Surrogate-model predictions

{"formula": "monoclinic hafnium dioxide", "sg": "P21/c", "case": "pair made of Hf-site As and Hf-site Ca (AsHf–CaHf)", "xc": "ML-estimated HSE", "remark": "shallow levels aren't counted", "(3−/5−) charge transition level above the VBM [eV]": 5.3}